monoclinic LaNd$_{4}$Bi$_{3}$S$_{8}$O$_{4}$ (P2) by ML-r²SCAN shifted to the HSE06 gap+SOC -> direct absorption coefficient at 589 nm 7.4 per μm
Sr6Sc3Co9Ir5Rh (Cmm2) by ML-DFT (r2SCAN) -> root mean square (RMS) electron velocity on the Fermi surface 2.53 ×10⁵ m/s
Cs2KMg2F7 (I4/mmm) by ML-DFT (r2SCAN) -> hole effective mass in the ab plane 5.0 m0
glassy Co–Ge–Te (5 at.% Co, 18 at.% Ge and 77 at.% Te) by ML-r²SCAN+rVV10 (remark: a learned potential made the glass) -> average CN 2.7
PbCoSiO4 (P21), at 300 K by ML-r²SCAN+U -> κ-weighted median phonon relaxation time 8.4 ps
NbRuRhCu (I-4m2) by ML-DFT (r2SCAN) -> optical reflectivity R at 633 nm 59.5 %
rhombohedral Ca$_{2}$PbSnTe$_{4}$ (R-3m) by ML-r²SCAN+rVV10 -> energy separation ΔE to the next valence band 0.747 eV
tetragonal Ni$_{9}$CuAl$_{2}$ (P4/mmm) by ML-DFT (r2SCAN) -> root mean square (RMS) electron velocity on the Fermi surface 3.44 ×10⁵ m/s
orthorhombic AlMoB$_{4}$ (Pmma) by ML-DFT (r2SCAN) -> cohesive energy 5.89 eV/atom
P63/mmc MnAs(10-10) on P4/nmm Bi2OS2(001) by ML-r²SCAN+rVV10 -> interface dipole 0.48 eV
triclinic Si$_{7}$GeO$_{16}$ (P-1) by ML-DFT (r2SCAN) -> cohesive energy 6.28 eV/atom
trigonal CrFeIr$_{3}$Si (P3m1) by ML-DFT (r2SCAN) -> maximum local moment m$_{max}$ 3.30 μB
tetragonal HfNiCuPd (P4mm) by ML-DFT (r2SCAN) -> maximum ρλ over the transport axes 17.0 ×10⁻¹⁶ Ω m²
rhombohedral LaMgIr$_{4}$In$_{2}$ (R-3m) by ML-DFT (r2SCAN) -> spin-orbit-corrected formation energy per atom -0.39 eV/atom
tetragonal AgCuB$_{2}$Se$_{4}$ (I-4) by ML-DFT (r2SCAN) -> minimum lattice contribution to the thermal conductivity 0.768 W/m·K
monoclinic Hf$_{3}$MoB$_{4}$ (Pm) by ML-DFT (r2SCAN) -> optical absorption per unit volume of a small spherical particle in water between 700 and 1350 nm 5.29 μm²/μm³